Predictions of a model fitted to DFT for known or invented materials (not calculations):

crystal & functional & remark & separation work [J/m2] \\
\hline
Ti$_6$O(10$\bar{1}$0) [P$\bar{3}$1c]/Sr$_2$NI(10$\bar{1}$4) [R$\bar{3}$m] junction & ML-r²SCAN+rVV10 & this method failed a lab check & 1.6 \\